Al4C2SeS [I-4], Pt replacing Al, at the chemical potential limit most favorable to the defect
functional: ML-r2SCAN with HSE06 band edges
remark: further charges may be stable
charge-state +1 formation energy (EF at the VB maximum): 3.3 eV

MgCd3Te4 [Amm2], Al on Mg's site, in the growth that favours it most
functional: ML-r2SCAN+rVV10 with HSE06 band edges
remark: further charges may be stable
charge-state +1 formation energy (EF at the VB maximum): -1.0 eV

Sr3Al2As4 [C2/c], Ti replacing Sr, at the chemical potential limit most favorable to the defect
functional: ML-r2SCAN+rVV10 with HSE06 band edges
remark: further charges may be stable
charge-state +1 formation energy (EF at the VB maximum): 0.9 eV

SnAs4S8 [F-43m], H interstitial defect, at the chemical potential limit most favorable to the defect
functional: ML-r2SCAN+rVV10 with HSE06 band edges
remark: further charges may be stable
charge-state +1 formation energy (EF at the VB maximum): 0.1 eV

Cu3PaSe4 [P-43m], Mg on Cu's site, in the growth that favours it most
functional: ML-r2SCAN+rVV10 with HSE06 band edges
remark: further charges may be stable
charge-state +1 formation energy (EF at the VB maximum): 0.1 eV

CuGaO2 [R-3m], Mg replacing Cu, at the chemical potential limit most favorable to the defect
functional: ML-r2SCAN with HSE06 band edges
remark: further charges may be stable
charge-state +1 formation energy (EF at the VB maximum): 1.3 eV

NaGaS2 [Pna2_1], S antisite on the Ga site, at the chemical potential limit most favorable to the defect
functional: ML-r2SCAN with HSE06 band edges
remark: further charges may be stable
charge-state +1 formation energy (EF at the VB maximum): 1.0 eV

SrGeSi3O9 [P-6c2], Pr replacing Sr, at the chemical potential limit most favorable to the defect
functional: ML-r2SCAN with HSE06 band edges
remark: further charges may be stable
charge-state +1 formation energy (EF at the VB maximum): -2.7 eV

BaGaF5 [P2_12_12_1], H interstitial defect, at the chemical potential limit most favorable to the defect
functional: ML-r2SCAN with HSE06 band edges
remark: further charges may be stable
charge-state +1 formation energy (EF at the VB maximum): -3.6 eV

AgAlP2Te6 [P-31c], H interstitial defect, at the chemical potential limit most favorable to the defect
functional: ML-r2SCAN+rVV10 with HSE06 band edges
remark: further charges may be stable
charge-state +1 formation energy (EF at the VB maximum): 0.9 eV

Ga2SiS5 [C222_1], S antisite on the Ga site, at the chemical potential limit most favorable to the defect
functional: ML-r2SCAN with HSE06 band edges
remark: further charges may be stable
charge-state +1 formation energy (EF at the VB maximum): 1.0 eV

Ag2Cd3F8 [C2/m], missing F atom, at the chemical potential limit most favorable to the defect
functional: ML-r2SCAN with HSE06 band edges
remark: further charges may be stable
charge-state +1 formation energy (EF at the VB maximum): -0.7 eV

Li4UO5 [I4/m], Sr replacing Li, at the chemical potential limit most favorable to the defect
functional: ML-r2SCAN with HSE06 band edges
remark: further charges may be stable
charge-state +1 formation energy (EF at the VB maximum): -1.7 eV

SnMoO4 [I4_1/a], missing Mo atom, at the chemical potential limit most favorable to the defect
functional: ML-r2SCAN with HSE06 band edges
remark: further charges may be stable
charge-state +1 formation energy (EF at the VB maximum): 4.5 eV

Cu2CdGeTe2S2 [C2], Sb replacing Ge, at the chemical potential limit most favorable to the defect
functional: ML-r2SCAN with HSE06 band edges
remark: further charges may be stable
charge-state +1 formation energy (EF at the VB maximum): 0.7 eV

Mg2GaSbN4 [Pmn2_1], H interstitial defect, at the chemical potential limit most favorable to the defect
functional: ML-r2SCAN with HSE06 band edges
remark: further charges may be stable
charge-state +1 formation energy (EF at the VB maximum): -0.8 eV